Rough figures, taken from calculations and perturbed at random

- HfZrO4 (Pc), Ti replacing a Hf atom, an ordered alloy: approximate HSE06 position of the -1/-2 level above the VBM 4.79 eV
- baddeleyite (ZrO2), Ge_Zr-Sc_Zr pair: approximate HSE06 energy of the -1/-3 transition above the valence band top 4.12 eV
- 4H-SiC, 1NN complex of Mg on the Si sublattice with Ga occupying one Si site: approximate HSE06 transition level above valence band (0/-1) 0.55 eV
- MgO (Fm-3m), Ga on Mg's site next to a vacancy of Mg: approximate HSE06 transition level above valence band (+2/+1) -0.09 eV
- wurtzite GaN (P63mc), nearest-neighbour pair of S occupying one N site and Li substituting for Ga: approximate HSE06 0/-1 charge-state transition energy above the VBM 1.19 eV
- HfO2 (Pca21), 1NN complex of La at a site normally held by Hf with interstitial H: approximate HSE06 0/-2 charge-state transition energy above the VBM 3.55 eV